Values estimated by a neural network for materials that may not exist

ML-r²SCAN with HSE06 band edges run on GdB6 contact to ZnSe (001) (remark: this method failed a lab check; 4f levels left out) finished: E_c − E_F at the interface = 0.64 eV
ML-r²SCAN with HSE06 band edges run on NiB contact to AlP (110) (remark: this method failed a lab check) finished: E_c − E_F at the interface = 0.74 eV
ML-r²SCAN with HSE06 band edges run on ZrZn contact to ZnO (0001) (remark: this method failed a lab check) finished: E_c − E_F at the interface = -0.69 eV
ML-r²SCAN with HSE06 band edges run on YIr on InAlAs2(001) (remark: this method failed a lab check) finished: E_c − E_F at the interface = 0.26 eV
ML-r²SCAN with HSE06 band edges run on VIr on Si(110) (remark: this method failed a lab check) finished: E_c − E_F at the interface = 0.61 eV
ML-r²SCAN with HSE06 band edges run on ZrCr2 contact to GaN (0001) (remark: this method failed a lab check) finished: E_c − E_F at the interface = 0.57 eV
ML-r²SCAN with HSE06 band edges run on ZrIr3 contact to F-terminated diamond (110) (remark: this method failed a lab check) finished: E_c − E_F at the interface = 0.80 eV
ML-r²SCAN with HSE06 band edges run on VRh3 contact to InGaAs2 (110) (remark: this method failed a lab check) finished: E_c − E_F at the interface = -0.04 eV
ML-r²SCAN with HSE06 band edges run on AuGa contact to β-Ga2O3 (100) (remark: this method failed a lab check) finished: E_c − E_F at the interface = 0.44 eV
ML-r²SCAN with HSE06 band edges run on TiZn3 contact to Ge (110) (remark: this method failed a lab check) finished: E_c − E_F at the interface = 0.47 eV
ML-r²SCAN with HSE06 band edges run on CuGa2 contact to GaN (10-10) (remark: this method failed a lab check) finished: E_c − E_F at the interface = 1.00 eV
ML-r²SCAN with HSE06 band edges run on CaBi2 on AlGaN2(000-1) (remark: this method failed a lab check) finished: E_c − E_F at the interface = 2.01 eV
ML-r²SCAN with HSE06 band edges run on HfW2 contact to 3C-SiC (100) (remark: this method failed a lab check) finished: E_c − E_F at the interface = 0.44 eV
ML-r²SCAN with HSE06 band edges run on Sr5Si3 contact to H-terminated diamond (111) (remark: this method failed a lab check) finished: E_c − E_F at the interface = 3.38 eV
ML-r²SCAN with HSE06 band edges run on WC contact to diamond (110) (remark: this method failed a lab check) finished: E_c − E_F at the interface = 4.18 eV
ML-r²SCAN with HSE06 band edges run on Sc2Sb contact to Si (100) (remark: this method failed a lab check) finished: E_c − E_F at the interface = 0.11 eV
ML-r²SCAN with HSE06 band edges run on VCoSi contact to InP (100) (remark: this method failed a lab check) finished: E_c − E_F at the interface = 0.39 eV
ML-r²SCAN with HSE06 band edges run on ZrZn on AlGaAs2(001) (remark: this method failed a lab check) finished: E_c − E_F at the interface = 0.76 eV
ML-r²SCAN with HSE06 band edges run on YSe contact to β-Ga2O3 (001) (remark: this method failed a lab check) finished: E_c − E_F at the interface = -0.01 eV
ML-r²SCAN with HSE06 band edges run on NbZn3 contact to GaAs (100) (remark: this method failed a lab check) finished: E_c − E_F at the interface = 0.61 eV
ML-r²SCAN with HSE06 band edges run on TaGe2 on GaN(000-1) (remark: this method failed a lab check) finished: E_c − E_F at the interface = 0.67 eV
ML-r²SCAN with HSE06 band edges run on ZrC contact to Si (110), with Be segregation (remark: this method failed a lab check) finished: E_c − E_F at the interface = 0.50 eV
ML-r²SCAN with HSE06 band edges run on NbB contact to H-terminated diamond (100) (remark: this method failed a lab check) finished: E_c − E_F at the interface = 4.57 eV
ML-r²SCAN with HSE06 band edges run on ScAl3 on AlN(000-1) (remark: this method failed a lab check) finished: E_c − E_F at the interface = 1.94 eV